None of the values below was calculated or measured; each is a machine-learned estimate of what the named method would yield. Some random noise has been added.

Checked the surrogate r²SCAN relaxed work of separation (impurity left on the energetically preferred surface) for Nb (110) bonded to LiTaO₃ (10-10) with 2.8e14 atoms/cm² of B in between (remark: not checked against measurements) and got 1.3 J/m².
Here the relaxed separation work (lower of the values for leaving the impurity on the film or on the substrate) for the Co (0001)/Ta₂O₅ (100) stack with 13.7 C atoms per square nanometre between the layers (remark: this method failed a lab check: a work of adhesion's change between two substrates) is given by surrogate r2SCAN+rVV10 as 0.6 J/m².
The surrogate HSE06 binding energy (isolated defects minus complex) for neutral pair from neutral constituents for a complex of substitutional Na and substitutional B (Na_{Si}–B_{Si}) in elemental silicon (Si) is about 1.27 eV.
In this work, the complex binding energy (energy cost of separating the pair) for neutral defects for a pair made of Cr substituting for Ga and Ag substituting for Ga in zinc-blende GaAs at the surrogate HSE06 level is 0.8 eV.
We report the surrogate HSE06 interstitial trapping energy (energy before capture minus energy after, neutral charge states throughout) for an interstitial Au atom bound to a vacancy decorated with three Sb on adjacent substitutional sites in α-germanium as 2.9 eV.
Next is an antimony–yttrium defect pair (Sb_Si–Y_Zr) in tetragonal ZrSiO4 (zirconium(IV) silicate) (#141), where surrogate HSE06 puts the pair binding energy (energy released on pairing) for neutral pair from neutral constituents at 5.5 eV.
With surrogate r²SCAN, the best-site segregation energy for Ag at an interstitial site at the Si (001) face beneath a layer of Pd (fcc) (remark: an idealized interface) is -2.1 eV.
The surrogate r²SCAN number for the interfacial segregation energy of the Zn interstitial placed at the Sb (arsenic type)-on-Si (110) interface (remark: an idealized interface) is -2.07 eV.
The segregation energy per dopant atom for an interface between Ga (α-gallium) and Si (111) containing the N interstitial (remark: an idealized interface), according to surrogate r²SCAN, is -0.93 eV.
In the case of Sc (0001) on Si₂N₂O (110) with O at an areal density of 8.9 nm^-2 between them (remark: not checked against measurements), the relaxed separation energy per unit area from surrogate r²SCAN is 1.8 J/m².
The surrogate r²SCAN result for the segregation energy (best interface site versus semiconductor bulk, negative values favour pile-up) of the Zn_i defect in the interfacial region of TiSi/Ge (110) (remark: an idealized interface) is -2.04 eV.
For a system consisting of the Zr interstitial at the interface of V₃Sn on Si (110) (remark: an idealized interface), the surrogate r²SCAN dopant segregation energy (positive if the dopant prefers the semiconductor interior to every interface site) is -2.45 eV.
Next is vanadium on Ti's site next to Zn on Ti's site in anatase TiO2 (I41/amd), where surrogate HSE06 puts the association energy for neutral defects (isolated defects minus complex) at 3.49 eV.
Note on the Ni_i defect at the junction of Cr and Si (001) (remark: an idealized interface): interface segregation energy with surrogate r²SCAN is -2.24 eV.
If surrogate r²SCAN is used for Al occupying one Si site at the plane of contact between Zn and Si (110) (remark: an idealized interface), the resulting bulk-to-interface segregation energy is about -1.2 eV.
Here the pairing energy (isolated defects minus complex) for neutral defects for Mg on Ge's site next to Sb on Ge's site in zinc-blende SiGe (F-43m, an ordered alloy) is given by surrogate HSE06 as 1.21 eV.
